Calculated results with some random noise added

approximate HSE06 run on Y2O3 [Ia-3], +4 state of mobile interstitial Zr, bixbyite (remark: r2SCAN's barrier changed by -0.51 eV from the smaller supercell to the larger, so it may not be converged in the cell's size; In r2SCAN a form with the displaced host atom further from the guest, or the host further rearranged, lies up to 0.5 eV below the lowest compact form) finished: migration enthalpy (in all three dimensions) = 1.8 eV